ML estimates for possibly hypothetical materials

crystal; theory; remark; result
junction between La0.5Bi0.5ScO3 and K0.5Ag0.5TaO3 on a (001) BiAl0.75Sc0.25O3 substrate; an ML model of a dielectric-dependent hybrid + spin-orbit coupling; this method failed a lab check; VBO (La0.5Bi0.5ScO3 − K0.5Ag0.5TaO3) 0.8 eV
junction between PbTiO3 and K0.5Na0.5SbO3 on a (001) Ba0.5Pb0.5SnO3 substrate; an ML model of a dielectric-dependent hybrid + spin-orbit coupling; this method failed a lab check; VBO (PbTiO3 − K0.5Na0.5SbO3) 1.4 eV
β-AlGaO3/β-Al0.75In0.5Ga0.75O3 on β-Al1.25In0.25Ga0.5O3(−201); an ML model of a dielectric-dependent hybrid + spin-orbit coupling; this method failed a lab check; VBO (β-AlGaO3 − β-Al0.75In0.5Ga0.75O3) -0.5 eV
junction between LaScO3 and SrHfO3 on a (001) NdScO3 substrate; an ML model of a dielectric-dependent hybrid + spin-orbit coupling; this method failed a lab check; VBO (LaScO3 − SrHfO3) 0.5 eV
junction between SrZr0.75Hf0.25O3 and LaScO3 on a (001) SrZrO3 substrate; an ML model of a dielectric-dependent hybrid + spin-orbit coupling; this method failed a lab check; VBO (SrZr0.75Hf0.25O3 − LaScO3) -0.5 eV
junction between LaGaO3 and CaSnO3 on a (001) SrTiO3 substrate; an ML model of a dielectric-dependent hybrid + spin-orbit coupling; this method failed a lab check; VBO (LaGaO3 − CaSnO3) 0.7 eV
β-Al1.5In0.25Ga0.25O3/β-Al0.75Ga1.25O3 on β-Al0.5In0.5GaO3(010); an ML model of a dielectric-dependent hybrid + spin-orbit coupling; this method failed a lab check; VBO (β-Al1.5In0.25Ga0.25O3 − β-Al0.75Ga1.25O3) -0.2 eV
junction between β-Al0.5In0.25Ga1.25O3 and β-Al1.25In0.25Ga0.5O3 on a (001) β-Al0.5Ga1.5O3 substrate; an ML model of a dielectric-dependent hybrid + spin-orbit coupling; this method failed a lab check; VBO (β-Al0.5In0.25Ga1.25O3 − β-Al1.25In0.25Ga0.5O3) 0.3 eV
junction between Ba0.5Pb0.5ZrO3 and CaZr0.5Ti0.5O3 on a (001) Ba0.5Sr0.5Hf0.75Sn0.25O3 substrate; an ML model of a dielectric-dependent hybrid + spin-orbit coupling; this method failed a lab check; VBO (Ba0.5Pb0.5ZrO3 − CaZr0.5Ti0.5O3) 0.7 eV
junction between β-Al1.5In0.5O3 and β-Al0.75Ga1.25O3 on a (010) β-Al0.25In0.25Ga1.5O3 substrate; an ML model of a dielectric-dependent hybrid + spin-orbit coupling; this method failed a lab check; VBO (β-Al1.5In0.5O3 − β-Al0.75Ga1.25O3) -0.3 eV
junction between β-AlGaO3 and β-Ga2O3 on a (−201) β-In0.25Ga1.75O3 substrate; an ML model of a dielectric-dependent hybrid + spin-orbit coupling; this method failed a lab check; VBO (β-AlGaO3 − β-Ga2O3) -0.1 eV
junction between K0.5Na0.5TaO3 and Sr0.5Pb0.5Zr0.75Ti0.25O3 on a (001) Ba0.5Ca0.5SnO3 substrate; an ML model of a dielectric-dependent hybrid + spin-orbit coupling; this method failed a lab check; VBO (K0.5Na0.5TaO3 − Sr0.5Pb0.5Zr0.75Ti0.25O3) -1.0 eV
SrZrO3/BaHf0.75Sn0.25O3 on CaZr0.75Ti0.25O3(001); an ML model of a dielectric-dependent hybrid + spin-orbit coupling; this method failed a lab check; VBO (SrZrO3 − BaHf0.75Sn0.25O3) 0.0 eV
junction between PbZrO3 and BiGa0.5Lu0.5O3 on a (001) Ca0.5Pb0.5HfO3 substrate; an ML model of a dielectric-dependent hybrid + spin-orbit coupling; this method failed a lab check; VBO (PbZrO3 − BiGa0.5Lu0.5O3) 0.0 eV
β-Al0.75In0.25GaO3/β-Al0.25In0.5Ga1.25O3 on β-Ga2O3(001); an ML model of a dielectric-dependent hybrid + spin-orbit coupling; this method failed a lab check; VBO (β-Al0.75In0.25GaO3 − β-Al0.25In0.5Ga1.25O3) -0.2 eV
junction between K0.5Ag0.5TaO3 and NaSbO3 on a (001) CaHfO3 substrate; an ML model of a dielectric-dependent hybrid + spin-orbit coupling; this method failed a lab check; VBO (K0.5Ag0.5TaO3 − NaSbO3) 0.8 eV
junction between La0.5Y0.5Sc0.75Lu0.25O3 and LaGa0.25Sc0.75O3 on a (001) BiAl0.25Sc0.75O3 substrate; an ML model of a dielectric-dependent hybrid + spin-orbit coupling; this method failed a lab check; VBO (La0.5Y0.5Sc0.75Lu0.25O3 − LaGa0.25Sc0.75O3) 0.2 eV
SrZrO3/KNbO3 on Ba0.5Pb0.5TiO3(001); an ML model of a dielectric-dependent hybrid + spin-orbit coupling; this method failed a lab check; VBO (SrZrO3 − KNbO3) -0.4 eV
junction between LaScO3 and Y0.5Bi0.5Al0.25Sc0.75O3 on a (001) Ba0.5Pb0.5TiO3 substrate; an ML model of a dielectric-dependent hybrid + spin-orbit coupling; this method failed a lab check; VBO (LaScO3 − Y0.5Bi0.5Al0.25Sc0.75O3) -1.0 eV
junction between AgSbO3 and KTaO3 on a (001) LaAlO3 substrate; an ML model of a dielectric-dependent hybrid + spin-orbit coupling; this method failed a lab check; VBO (AgSbO3 − KTaO3) 0.9 eV
junction between LaAl0.25Sc0.75O3 and La0.5Bi0.5ScO3 on a (001) BiLuO3 substrate; an ML model of a dielectric-dependent hybrid + spin-orbit coupling; this method failed a lab check; VBO (LaAl0.25Sc0.75O3 − La0.5Bi0.5ScO3) -0.6 eV
junction between Sr0.5Pb0.5SnO3 and Ba0.5Pb0.5Hf0.5Ti0.5O3 on a (001) PbTiO3 substrate; an ML model of a dielectric-dependent hybrid + spin-orbit coupling; this method failed a lab check; VBO (Sr0.5Pb0.5SnO3 − Ba0.5Pb0.5Hf0.5Ti0.5O3) -0.1 eV
junction between β-In0.25Ga1.75O3 and β-Al1.25In0.5Ga0.25O3 on a (010) β-Al0.5In0.25Ga1.25O3 substrate; an ML model of a dielectric-dependent hybrid + spin-orbit coupling; this method failed a lab check; VBO (β-In0.25Ga1.75O3 − β-Al1.25In0.5Ga0.25O3) 0.1 eV
junction between SrZr0.5Hf0.5O3 and AgNbO3 on a (001) Ba0.5Ca0.5Sn0.75Ti0.25O3 substrate; an ML model of a dielectric-dependent hybrid + spin-orbit coupling; this method failed a lab check; VBO (SrZr0.5Hf0.5O3 − AgNbO3) -1.2 eV
junction between K0.5Ag0.5TaO3 and LaLuO3 on a (001) KTa0.75Nb0.25O3 substrate; an ML model of a dielectric-dependent hybrid + spin-orbit coupling; this method failed a lab check; VBO (K0.5Ag0.5TaO3 − LaLuO3) -0.2 eV
junction between β-Al0.5In0.25Ga1.25O3 and β-Al0.75In0.25GaO3 on a (010) β-Ga2O3 substrate; an ML model of a dielectric-dependent hybrid + spin-orbit coupling; this method failed a lab check; VBO (β-Al0.5In0.25Ga1.25O3 − β-Al0.75In0.25GaO3) 0.1 eV
junction between β-AlGaO3 and β-Al1.5In0.25Ga0.25O3 on a (001) β-Al0.25Ga1.75O3 substrate; an ML model of a dielectric-dependent hybrid + spin-orbit coupling; this method failed a lab check; VBO (β-AlGaO3 − β-Al1.5In0.25Ga0.25O3) 0.2 eV
junction between β-AlIn0.25Ga0.75O3 and β-Al0.5In0.5GaO3 on a (010) β-Al1.25Ga0.75O3 substrate; an ML model of a dielectric-dependent hybrid + spin-orbit coupling; this method failed a lab check; VBO (β-AlIn0.25Ga0.75O3 − β-Al0.5In0.5GaO3) -0.3 eV
junction between Ba0.5Pb0.5TiO3 and NaTa0.5Sb0.5O3 on a (001) KSbO3 substrate; an ML model of a dielectric-dependent hybrid + spin-orbit coupling; this method failed a lab check; VBO (Ba0.5Pb0.5TiO3 − NaTa0.5Sb0.5O3) 1.4 eV
junction between CaZrO3 and LaAl0.25Sc0.75O3 on a (001) LaGaO3 substrate; an ML model of a dielectric-dependent hybrid + spin-orbit coupling; this method failed a lab check; VBO (CaZrO3 − LaAl0.25Sc0.75O3) -0.5 eV
BiScO3/SrTiO3 on LaScO3(001); an ML model of a dielectric-dependent hybrid + spin-orbit coupling; this method failed a lab check; VBO (BiScO3 − SrTiO3) 0.4 eV
junction between β-Al0.5In0.25Ga1.25O3 and β-AlGaO3 on a (−201) β-AlGaO3 substrate; an ML model of a dielectric-dependent hybrid + spin-orbit coupling; this method failed a lab check; VBO (β-Al0.5In0.25Ga1.25O3 − β-AlGaO3) 0.4 eV